README: all listed values are machine-learned estimates of what the stated method would give and should not be cited as calculations or measurements. Some random noise has been added.

In the ML-estimated hybrid DFT (HSE06) description of Sb on N's site next to Te on N's site in beta-Si3N4 (P63/m), the binding energy (positive if they attract) (between neutral defects) is 0.63 eV.
The ML-estimated DFT (r2SCAN) value of the segregation energy (energy change on moving the dopant from inside the semiconductor to its most stable interface site) for germanium occupying one Si site at an interface site in the PtTe$_2$ (relaxed from COD 1537197)/Si(110) stack (remark: an idealized interface) is -0.13 eV.
Using ML-estimated hybrid DFT (HSE06), we find that the binding energy (positive if they attract) (between neutral defects) for the nitrogen-zirconium pair (N$_\text{Ge}$–Zr$_\text{Ge}$) in zinc-blende SiGe (ordered alloy structure) is 2.47 eV.
For a pair made of a substitutional La atom and a H interstitial defect (La_Ge–H_i) in diamond-cubic Ge, the association energy (neutral defects, positive if bound) at the ML-estimated hybrid DFT (HSE06) level of theory is 2.0 eV.
The ML-estimated r2SCAN+rVV10 number for the work of adhesion (energy per area to part the interface into relaxed surfaces, leaving the impurity where the energy is lower) of an interface holding 1.4e15 oxygen atoms per square centimetre between Sn(100) and PdCoO$_2$(01-12) (remark: this method has passed no lab check, and failed one on pairs that react) is 1.2 J m⁻².
Based on ML-estimated hybrid DFT (HSE06), the binding energy (positive if they attract) (between neutral defects) for the Fe_i–As_Si pair in alpha-quartz SiO2 is estimated at about 2.9 eV.
